Within an ML model of a dielectric-dependent hybrid + spin-orbit coupling, β-Al1.25In0.5Ga0.25O3/β-Al0.25In0.5Ga1.25O3 on β-Ga2O3(001) (remark: this method failed a lab check) is found to have a conduction-band edge of β-Al0.25In0.5Ga1.25O3 above that of β-Al1.25In0.5Ga0.25O3 of -0.62 eV.
Ba4CuNiMo2O12 [C2/m, #12] was studied in ML-r²SCAN, where its predicted Eg equals 0.99 eV.